According to an ML model of a dielectric-dependent hybrid + spin-orbit coupling, a β-(In0.125Ga0.875)2O3/β-(Al0.625Ga0.375)2O3 heterostructure, coherently strained to (−201)-oriented β-Ga2O3 (remark: this method failed a lab check) has a conduction band offset ΔEc (positive if lower in β-In0.25Ga1.75O3) of 1.06 eV.
At the ML model of a dielectric-dependent hybrid + spin-orbit coupling level, a LaScO3/SrSnO3 heterostructure, coherently strained to (001)-oriented SrTiO3 (remark: this method failed a lab check) shows a conduction band offset ΔEc (positive if lower in LaScO3) of -2.39 eV.